ML-r²SCAN predicts that a (100)-oriented surface of RaCaSiO4 in Pnma (from the bulk band edges) has an ionization potential (IP) of 4.25 eV. ML-r²SCAN predicts that a (10-11)-oriented surface of CaMn2As2 in P-3m1 (from the bulk band edges) has an ionization potential (IP) of 3.66 eV. ML-r²SCAN gives a (11-21)-oriented surface of SrZr2O5 in P-62m (from the bulk band edges) an ionization potential (IP) of 5.92 eV. ML-r²SCAN gives a (10-12)-oriented surface of ZnMg2N2 in P-3m1 (from the bulk band edges) an ionization potential (IP) of 3.90 eV.